- Al6Na5O7P3 (space group P2_1/c): ML-DFT-r2SCAN highest polar LO phonon frequency 911 cm⁻¹